Machine-learning estimates, not calculations

Pnma Ni2Ge(100) on Pnma ZrPtGe(001) by ML-predicted r²SCAN+rVV10 → ideal work of separation (W_sep) 3.17 J/m2